Approximate values from a learned model for materials that may not exist

According to ML-r²SCAN, Mo3B4 (No. 71) has a phonon-limited resistivity at 300 K of 22.0 μΩ cm.
According to ML-PBEsol, MgTi3N4 (No. 221) has a phonon-limited resistivity at 300 K of 18.0 μΩ cm.
At the ML-r²SCAN level, Mg4Cd2N (No. 141) shows a phonon-limited resistivity at 300 K of 10.8 μΩ cm.
According to ML-r²SCAN, La5Pt2Al3 (No. 63) has a phonon-limited resistivity at 300 K of 217 μΩ cm.
At the ML-r²SCAN level, Y2CuIn (No. 123) shows a phonon-limited resistivity at 300 K of 38.5 μΩ cm.
According to ML-r²SCAN, Ca3Zn2 (No. 148) has a phonon-limited resistivity at 300 K of 42.7 μΩ cm.
According to ML-r²SCAN, Hf2Nb3Si4 (No. 14) has a phonon-limited resistivity at 300 K of 34.3 μΩ cm.
At the ML-r²SCAN level, Hf4InN3 (No. 194) shows a phonon-limited resistivity at 300 K of 40.2 μΩ cm.
According to ML-PBEsol, SnMoN (No. 129) has a phonon-limited resistivity at 300 K of 20.8 μΩ cm.
According to ML-r²SCAN, PrNiZnMg3 (P-6m2) has a phonon-limited resistivity at 300 K of 36.1 μΩ cm.
At the ML-PBEsol with spin–orbit coupling level, SrCa2Fe6C6 (No. 70) shows a phonon-limited resistivity at 300 K of 77 μΩ cm.
At the ML-r²SCAN level, Sr3Ca2Ag (No. 2) shows a phonon-limited resistivity at 300 K of 38.0 μΩ cm.
At the ML-PBEsol with spin–orbit coupling level, La2ZnP (No. 63) shows a phonon-limited resistivity at 300 K of 117 μΩ cm.
At the ML-r²SCAN level, Cu3W3Hg (No. 164) shows a phonon-limited resistivity at 300 K of 16.3 μΩ cm.
According to ML-PBEsol with spin–orbit coupling, HfGe (Pnma) has a phonon-limited resistivity at 300 K of 29.7 μΩ cm.
According to ML-r²SCAN, La4Zn (No. 139) has a phonon-limited resistivity at 300 K of 83 μΩ cm.
At the ML-r²SCAN level, Nb3Fe2Cu10 (No. 1) shows a phonon-limited resistivity at 300 K of 48 μΩ cm.
According to ML-r²SCAN, AcPdS2 (R-3m) has a phonon-limited resistivity at 300 K of 75 μΩ cm.
At the ML-r²SCAN level, BaAl2Si3Pt5 (No. 65) shows a phonon-limited resistivity at 300 K of 27.1 μΩ cm.
At the ML-r²SCAN level, Ba2CaRuO6 (Fm-3m) shows a phonon-limited resistivity at 300 K of 103 μΩ cm.
According to ML-r²SCAN, Ti2Zn2B (No. 164) has a phonon-limited resistivity at 300 K of 30.5 μΩ cm.
According to ML-r²SCAN, CaLaMg (No. 129) has a phonon-limited resistivity at 300 K of 73 μΩ cm.
According to ML-r²SCAN, SmZnIn (No. 62) has a phonon-limited resistivity at 300 K of 42.9 μΩ cm.
At the ML-r²SCAN level, Ho2Ni6B5MoC2 (No. 136) shows a phonon-limited resistivity at 300 K of 52 μΩ cm.